formula  space group  case  theory  remark  result
BaMg2AgZn  I4mm  -  ML-optB86b-vdW  -  heat of formation -0.15 eV atom⁻¹
Rb2WO4 (dirubidium tungstate)  C2/m  -  ML-DFT-r2SCAN  -  electronic part of the relative permittivity at the r²SCAN level 2.56
ZrC(100)/B(10-11) interface  -  -  ML-r2SCAN+rVV10 with HSE06 band edges  this method failed a lab check  Schottky barrier to the conduction band 1.62 eV
BiScS3  R3m  Bi on S's site  ML-DD-RSH-CAM  further charges may be stable  (-/0) charge transition level above the VBM 0.68 eV
KxNa1−xTaO3 (x = 0.5)/LaScxLu1−xO3 (x = 0.25), pseudomorphic on KNb0.75Sb0.25O3(001)  -  -  an ML model of a dielectric-dependent hybrid+SOC  this method failed a lab check  conduction band lineup (LaSc0.25Lu0.75O3 measured from K0.5Na0.5TaO3) 3.08 eV
Mg2AgGa3  Pmm2  (011) surface  ML-DFT-r2SCAN  -  work function Φ 3.98 eV
amorphous antimony-tellurium-selenium-sulfur (13 at.% Sb, 9 at.% Te, 28 at.% Se and 50 at.% S)  -  -  ML-r2SCAN+D3  a learned potential made the glass  predicted bandgap energy with band tails omitted 1.33 eV
K2BaZr4Bi2Sb2  R-3m  -  ML-r2SCAN+rVV10  -  heat of formation -0.66 eV atom⁻¹
AcLaN2  Pmn21  -  ML-r2SCAN, quasi-harmonic to first order  -  mean linear thermal expansion coefficient at 300 K from r2SCAN 6.9 ×10⁻⁶ K⁻¹
SrNO3  Pnma  interstitial O  ML-r2SCAN with HSE06 band edges  further charges may be stable  (0/+) charge transition level above the VBM 0.83 eV
(010)-oriented CoTa2Si2 surface  C2/m  -  an ML model of the study of adsorption in HSE06 (starting from r2SCAN's structures)  -  HSE06 adsorption energy of H -1.13 eV
(101)-oriented Y4N2Se2S surface  C2/m  from the bulk band edges  ML-DFT-HSE06  -  VBM depth below vacuum 4.97 eV
RbNbO3 (rubidium niobate)  Amm2  (120) facet, from the bulk band edges  ML-DFT-r2SCAN  -  VBM depth below vacuum 6.24 eV
TaO2I bilayer  -  -  ML-r2SCAN+rVV10  this method failed a lab check  interfacial work of separation 0.275 J m⁻²
In0.3125Ga0.6875As0.75Sb0.25/In0.625Al0.25Ga0.125Sb, pseudomorphic on GaSb(001)  -  -  ML-HSE06+SOC  this method failed a lab check  valence band lineup (In0.3125Ga0.6875As0.75Sb0.25 measured from In0.625Al0.25Ga0.125Sb) -0.30 eV
(11-20)-oriented Fe3TiC2 surface  P3m1  -  ML-DFT-r2SCAN  -  surface energy σ 2.25 J m⁻²